ML-r²SCAN+rVV10 with HSE06 band edges predicts that Rh (111)/zircon-structured ZrSiO₄ (100) has an Ec − EF at the interface of 2.47 eV. ML-r²SCAN+rVV10 with HSE06 band edges predicts that Pt (111)/scheelite-structured PbWO₄ (101) has an Ec − EF at the interface of 2.75 eV. ML-r²SCAN+rVV10 with HSE06 band edges predicts that W (110)/orthorhombic perovskite-structured LaGaO₃ (120) has an Ec − EF at the interface of 1.99 eV. ML-r²SCAN+rVV10 with HSE06 band edges predicts that Ir(001) on BN(0001) (layered boron nitride structure) has an Ec − EF at the interface of 4.08 eV. ML-r²SCAN+rVV10 with HSE06 band edges predicts that Sn (100)/Ca-terminated orthorhombic perovskite-structured CaZrO₃ (010) has an Ec − EF at the interface of 1.70 eV. ML-r²SCAN+rVV10 with HSE06 band edges predicts that Os(0001) on BaWO4(101) (scheelite structure) has an Ec − EF at the interface of 2.52 eV. ML-r²SCAN+rVV10 with HSE06 band edges gives Ga (010)/rhombohedral trifluoride-structured AlF₃ (112̄0) an Ec − EF at the interface of 2.17 eV. ML-r²SCAN+rVV10 with HSE06 band edges predicts that Os (0001)/orthorhombic perovskite-structured NaTaO₃ (120) has an Ec − EF at the interface of 0.67 eV. ML-r²SCAN+rVV10 with HSE06 band edges gives Ag (001)/delafossite-structured CuAlO₂ (011̄2) an Ec − EF at the interface of 1.45 eV. ML-r²SCAN+rVV10 with HSE06 band edges predicts that Ni (111)/lithium metasilicate-structured Li₂SiO₃ (100) has an Ec − EF at the interface of 3.40 eV. ML-r²SCAN+rVV10 with HSE06 band edges predicts that Na (110)/spinel-structured ZnGa₂O₄ (001) has an Ec − EF at the interface of 0.10 eV. ML-r²SCAN+rVV10 with HSE06 band edges predicts that TiAl (101)/BN (0001) (layered boron nitride type) has an Ec − EF at the interface of 3.11 eV.